Crystal & Symmetry & Case & Functional & Result \\
\hline
BaZnAs & Pnma & - & ML-r2SCAN & Young's modulus (Y) 56 GPa \\
CaLa$_2$CuPd$_2$ & P4/mbm & - & ML-r2SCAN & lowest plasma frequency ω$_p$ 2.9 eV \\
YCaAl$_2$ & P4/mmm & - & ML-r2SCAN & interband part of Im ε(ω) at a photon energy of 0.5 eV 10 \\
MgGaAsTe & Pca2$_1$ & - & ML-r²SCAN+rVV10 and r²SCAN & unsigned hydrostatic piezo coefficient d$_h$ 0.5 pC/N \\
Ce$_2$Cr$_4$Ge$_5$ & P2$_1$2$_1$2 & point defect v$_{Cr}^{0}$, chromium-rich environment & ML-r2SCAN & unrelaxed defect formation energy 1.2 eV \\
Mg$_2$Au$_3$P$_4$ & P-4m2 & - & ML-r2SCAN & average interband ε₂ between 800 and 2500 nm 11 \\
K2NaIrBr6 & R-3 & - & ML-r²SCAN+rVV10 & electron effective mass along the c axis 1.3 m0 \\
C15H18ClNO & P-1 & - & ML-r2SCAN & hole polaron effective mass 10 m0 \\
BaPtBiAs & Cmcm & - & ML-r²SCAN+rVV10 & cohesion energy 4.4 eV/atom \\
CsNa2TlSiO4 & Ima2 & - & ML-r²SCAN + spin-orbit coupling & conduction-band spin-splitting coefficient α 0.190 eV Å \\
Mg2GeS4 & Fddd & - & ML-r²SCAN+rVV10 & Poisson's ratio ν 0.29 \\
CaGe$_3$ & P6$_3$/mmc & - & ML-r2SCAN & single-crystal elastic constant C13 34 GPa \\